Machine-learning estimates, not calculations

The (Te_O–C_O) defect complex in alpha-aluminium oxide was studied in estimated DFT-HSE06 (remark: shallow levels aren't counted), where its acceptor level (1-/0) above Ev equals 4.8 eV.